Estimated by a model fitted to DFT

1. VN(100)/NiSb(0001): ML-estimated r2SCAN+rVV10 work of interfacial separation 2.31 J/m^2
2. LaPb₃(100)/BaGeF₆(101̄0): ML-estimated r2SCAN+rVV10 (remark: this method failed a lab check: work of separation) work of interfacial separation 0.67 J/m^2
3. LaSeF(0001)/BeSe(111)A: ML-estimated r2SCAN+rVV10 work of interfacial separation 1.03 J/m^2
4. CuBS₂(101)/MgSb₂O₆(001): ML-estimated r2SCAN+rVV10 work of interfacial separation 1.18 J/m^2
5. Ir(100)/KMgH₃(100): ML-estimated r2SCAN+rVV10 (remark: this method failed a lab check: work of separation) work of interfacial separation 1.37 J/m^2
6. Bi(011̄2)/TiS₃(101̄): ML-estimated r2SCAN+rVV10 (remark: this method failed a lab check: work of separation) work of interfacial separation 0.33 J/m^2
7. NbB₂(101̄1)/TaB₂(0001): ML-estimated r2SCAN+rVV10 work of interfacial separation 4.61 J/m^2
8. TiTc(100)/YGa₂(0001): ML-estimated r2SCAN+rVV10 work of interfacial separation 3.59 J/m^2
9. Re(101̄0)/AcH₂(110): ML-estimated r2SCAN+rVV10 work of interfacial separation 1.91 J/m^2
10. ZrIr₃(100)/fcc Co(100): ML-estimated r2SCAN+rVV10 work of interfacial separation 4.92 J/m^2
11. LaSe(100)/TiN(100): ML-estimated r2SCAN+rVV10 work of interfacial separation 1.08 J/m^2
12. Zr(0001) on an anti-rutile-type Ti₂N(101) substrate: ML-estimated r2SCAN+rVV10 (remark: this method has passed no lab check, and failed one on pairs that react) work of separation (WoS) 3.73 J/m^2